Output of a DFT surrogate for real and hypothetical materials:

[ML-DFT (r2SCAN)] BiScS4 (P2/c): Debye temperature from the mean phonon frequency = 371 K
[ML-DFT (r2SCAN)] YNi2MgAu (P4/nmm): interband contribution to ε2 at 2 eV = 18.2
[ML-DFT (r2SCAN)] Ca2RuSn3 (P63/mmc): solar absorptivity of the opaque material = 47.9 %
[ML-HSE06 with spin–orbit coupling] Si1−xGex (x = 0.75)/Si1−xGex (x = 0.90625) heterojunction, pseudomorphic on Ge(001): predicted band gap Eg of Si0.09375Ge0.90625 = 0.77 eV
[ML-r2SCAN+rVV10 with HSE06 band edges] Sb4Se3S3 (Pmc21), N on S's site, in the growth that favours it most (remark: further charges may be stable): formation energy at the VBM for charge state +1 = 2.66 eV
[ML-r2SCAN+rVV10] Hg2TeBr2 (P-4m2): valence-band hole effective mass within the ab plane = 1.09 m_0
[ML-DFT (r2SCAN)] DyNiPd (Pnma): interband contribution to ε2 at 1 eV = 35.7
[ML-DFT (r2SCAN)] Ca2In3Zn6 (P-62m): interband contribution to ε2 at 1.25 eV = 34.7
[ML-r2SCAN+rVV10] RbMg2Cd2As3 (R-3m): E_coh per atom = 2.62 eV atom⁻¹
[ML-DFT (r2SCAN)] LiAl9Ni29Ge7 (I-4m2): volume-normalised absorption cross-section of a small spherical particle in water over 400–700 nm = 20.7 μm²/μm³
[ML-r2SCAN+rVV10] amorphous N91H9 (mass density 2.359 g cm⁻³) (remark: a learned potential made the glass): average bond length d_avg = 1.583 angstrom
[ML-DFT (r2SCAN)] Y2RuGa4P3 (P-4m2): predicted band gap including spin-orbit coupling = 0.00 eV
[ML-DFT (r2SCAN)] MnSiFeGe (P63/mmc): bulk modulus = 130 GPa
[ML-DFT (r2SCAN)] Hf3TaFe4 (P4/mmm): interband contribution to ε2 at 1.5 eV = 24.7
[ML-DFT (r2SCAN)] Ti13Nb10Al3 (P31m): first moment of the normalized phonon density of states = 184 1/cm
[ML-DFT (r2SCAN)] Mg48Al8ZnGa7Ag14Pd2 (Immm): unscreened plasma energy of the conduction electrons = 3.91 eV